Surrogate-model predictions

We ran surrogate HSE06 on As substituting for La and the Cu-on-Al substitution on neighbouring sites in rhombohedral LaAlO3 (remark: shallow levels aren't counted) and found that its depth of the 0/-1 level below the CBM is 2.76 eV.
When Li on W's site next to interstitial Be in 2H-WSe2 (P63/mmc) is calculated with surrogate HSE06 (remark: shallow levels aren't counted), the energy of the 0/-1 transition above the valence band top is 0.52 eV.
We ran estimated HSE06 on As on O's site next to interstitial K in alpha-quartz SiO2 and found that its binding energy (positive if they attract) (Fermi level at the valence band's top) is -0.94 eV.
We ran surrogate HSE06 on the Si_Cd-Cd_i pair in sphalerite-type CdTe and found that its reaction energy gain for Si_Cd(+2) + Cd_i(+2) → Si_Cd–Cd_i(+4) is -1.05 eV.
We ran ML-HSE06 on Sn on C's site next to interstitial Fe in diamond (remark: shallow levels aren't counted) and found that its position of the +1/0 level above the VBM is 3.58 eV.
When the Ti_Hf-Li_i complex in polar orthorhombic HfO2 is calculated with ML-HSE06, the charge-neutral pair binding energy is 2.53 eV.
When the nearest-neighbour configuration of Fe substituting for Sn and an extra H atom between lattice sites in rutile SnO2 is calculated with ML-estimated HSE06 (remark: shallow levels aren't counted), the energy of the +2/+1 transition above the valence band top is 0.48 eV.
We ran ML-predicted HSE06 on the Nb_Si-Si_N complex in β-Si3N4 and found that its fixed-charge binding energy (q = +4) is 1.11 eV.
When a nearest-neighbor pair of S on the Si site and Ga at a Ge site in SiGe, ordered as zinc blende (the real alloy is random) is calculated with surrogate HSE06, the complex binding energy for total charge -1 is 0.52 eV.
We ran ML-predicted r2SCAN on mobile interstitial S carrying total charge 0 in wurtzite BeO and found that its migration barrier is 1.45 eV.
When B on Si's site next to Ba on Si's site in 4H-SiC (P63mc) is calculated with ML-estimated HSE06, the binding energy (positive if they attract) (B_Si(-1) + Ba_Si(-2) → B_Si–Ba_Si(-3)) is -0.17 eV.
We ran ML-HSE06 on one La atom in place of a host Zr atom with one Fe atom in an interstitial position as its nearest neighbour in zircon (ZrSiO4) (remark: shallow levels aren't counted) and found that its 0/-1 thermodynamic level (from VBM) is 4.61 eV.
We ran ML-predicted HSE06 on a nearest-neighbor pair of Ca at a Ga site and substitutional C on the Ga sublattice in wurtzite GaN and found that its binding energy (positive if they attract) (C_Ga(+1) + Ca_Ga(0) → C_Ga–Ca_Ga(+1)) is 1.52 eV.
We ran ML-estimated HSE06 on Zn in place of one Al atom beside a P atom occupying an O site in α-Al2O3 (remark: shallow levels aren't counted) and found that its ε(-1/-2) above the valence band maximum is 4.29 eV.
When Ag on interstitial sites with charge +2 in ZnO (wurtzite) is calculated with surrogate r2SCAN, the migration barrier is 0.55 eV.
When the O-on-N substitution as a nearest neighbour of As on the N sublattice in cubic BN is calculated with ML-predicted HSE06, the binding energy when E_F lies at mid-gap is 0.06 eV.
We ran ML-estimated HSE06 on a nearest-neighbor pair of Sr substituting for Ge and Al substituting for Ge in germanium (remark: shallow levels aren't counted) and found that its +1/0 thermodynamic level (from VBM) is 0.1 eV.
We ran ML-HSE06 on an extra F atom between lattice sites in the first coordination shell of the Ti-on-Y substitution in cubic Y2O3 and found that its binding energy with pair and constituents neutral is 3.13 eV.
We ran ML-HSE06 on substitutional palladium on the silicon sublattice paired with interstitial nitrogen in silicon and found that its binding energy, neutral complex from neutral partners is 1.4 eV.
When Te occupying one O site and substitutional Cd on the Zr site side by side in HfZrO4 (Pc) (an ordered alloy) is calculated with surrogate HSE06 (remark: shallow levels aren't counted), the transition level above valence band (+6/+4) is 0.57 eV.
We ran estimated HSE06 on a nearest-neighbor pair of substitutional W on the Zr sublattice and a S_O substitution in monoclinic ZrO2 (P21/c) (remark: shallow levels aren't counted) and found that its E(+6/+4) − E_VBM is 1.06 eV.
We ran surrogate HSE06 on Al on Ti's site next to C on O's site in tetragonal SrTiO3 and found that its E_B (neutral) is 2.54 eV.
When interstitial S, q = -2 in CaF2 (Fm-3m) (fluorite-type) is calculated with estimated r2SCAN, the migration barrier is 1.12 eV.
We ran ML-predicted HSE06 on Sn in place of one Al atom next to an Y_Al substitution in wurtzite AlN and found that its complex binding energy with E_F at the valence band's top is -0.13 eV.